# A fitted model's guesses for possibly hypothetical materials (not first-principles results)

TaMoN on c-BN(110) by ML-DFT (r2SCAN) -> energy per unit interface area 2.6 J/m^2
BaCa$_3$Zr$_2$Bi$_2$O$_{12}$ [I4/mmm] by ML-DFT (r2SCAN) -> estimated energy band gap 0.0 eV
Hf$_2$Au deposited on Cd$_2$SeTe(001) by ML-r²SCAN with HSE06 band edges (remark: this method failed a lab check) -> electron Schottky barrier -0.1 eV
AlP0.8125Sb0.1875/AlAs0.875Sb0.125 on GaAs(001) by ML-HSE06 + spin-orbit coupling (remark: this method failed a lab check) -> valence band step from AlAs$_{0.875}$Sb$_{0.125}$ to AlP$_{0.8125}$Sb$_{0.1875}$ -0.2 eV
Im-3m Ra(100) on Cmc21 Si2N2O(110) by ML-r²SCAN+rVV10 with HSE06 band edges (remark: this method failed a lab check) -> electron Schottky barrier 2.9 eV
Rb$_4$CdAsP [R3m] by ML-r²SCAN+rVV10 -> electron band mass 0.3 m₀
ZrCr$_2$ deposited on germanium(110) by ML-r²SCAN with HSE06 band edges (remark: this method failed a lab check) -> electron Schottky barrier 0.5 eV
SeO$_3$ [Ama2] by ML-DFT (r2SCAN) -> high-frequency dielectric constant 2.9